Estimated by a model fitted to DFT

formula  theory  work of separation [J/m²]
NbSe$_2$(0001) (P6$_3$/mmc)/TaSb$_2$(20$\bar{1}$) (C2/m) interface  ML-r²SCAN+rVV10  0.59